Predictions of a model fitted to DFT for possibly hypothetical materials (not simulated directly)

Zr4Sc10Al2InSb5 (space group I4/mmm) was studied in ML-r²SCAN, where its volume-normalized absorption cross section of a small nanosphere in water (700–1350 nm) equals 6.22 μm²/μm³.
Within ML-r²SCAN, Au2Ir2Zn3Ga (space group Cm) is found to have an unscreened plasma energy (minimum over polarisation directions) of 4.33 eV.
PbSb2O4 (space group P-1) was studied in ML-r²SCAN, where its Poisson's ratio ν equals 0.236.
GaMo5O9 (space group P-3) was studied in ML-r2SCAN+U, where its mass density equals 6.45 g/cm3.
Within ML-r2SCAN+rVV10 shifted to the HSE06 gap, YPu3Mg8Br24 (space group C2/m) is found to have a birefringence at 589 nm of 0.067.
Ra2TmReSe6 (space group Fm-3m) was studied in ML-r²SCAN (remark: 4f moments left out), where its logarithmic volume derivative of the magnetic moment equals 0.43.
Within ML-r²SCAN, ErCu4Ag (space group F-43m) is found to have an ε_2^inter(0.5 eV) of 136.
Within ML-HSE06+D3, RbMgAs (space group P4/nmm) is found to have an estimated lowest direct bandgap of 1.98 eV.
Within ML-r²SCAN, HgAu2F8 (space group I422) is found to have a maximum longitudinal g coefficient of 10 mV m/N.
SrCe2O4 (space group P4/mmm) was studied in ML-r2SCAN+U, where its vibrational Helmholtz energy A_vib at 1000 K equals -318 meV per atom.
HgOsO4 (space group C2/c) was studied in ML-r2SCAN+rVV10, where its modulus of elasticity equals 38.9 GPa.
Within ML-r²SCAN, KLi7Y8O16 (space group I4_1/amd) is found to have a stiffness matrix element C33 of 177 GPa.
SrRu2O6 (space group Pnma) was studied in ML-r²SCAN, where its zero-point vibrational energy equals 66.3 meV per atom.
W2O5Br2 (space group Fmm2) was studied in ML-r2SCANh, where its mass density equals 5.84 g/cm3.
Within ML-r²SCAN, Sr3Nd6Sn2Ge3Pd13 (space group Fmmm) is found to have a luminous transmittance T_lum for a 10 nm thin film of 34.6 %.
the NbBO4 (100)/silver aluminum selenide (101) interface was studied in ML-r2SCAN+rVV10, where its interfacial dipole equals -0.40 eV.
Within ML-r2SCAN+rVV10, gold (111) bonded to lanthanum oxybromide (001) is found to have a metal–substrate distance of 3.18 Å.
CaIr2GaSi (space group P4/nmm) was studied in ML-r²SCAN, where its perceptual lightness L* equals 78.6.
Within ML-r²SCAN, Mg2ZrIr3 (space group Cmmm) is found to have a resistivity–mean free path product along the best axis of 12.4 ×10⁻¹⁶ Ω m².
Within ML-r²SCAN, the (10-13) surface of Ra3(BO3)As (space group P6_3/mmc) is found to have an azimuthally averaged tensile surface stress of 0.27 N/m.
MgGe2Se5 (space group C2) (300 K) was studied in ML-r2SCAN+rVV10, where its median free path of the heat carriers equals 33.7 nm.
Within ML-r²SCAN, Li2SnF6 (space group P-31m) (at 300 K) is found to have a median lifetime of heat-carrying phonons of 4.3 ps.
Within ML-r2SCAN+U shifted to the HSE06 gap, BaCa2ZnSb2O9 (space group P-3m1) is found to have a refractive index n_c at 589 nm of 1.97.
The (100) surface of CaP3 (space group Pnna) was studied in ML-r²SCAN, where its estimated E_gap at the surface equals 0.32 eV.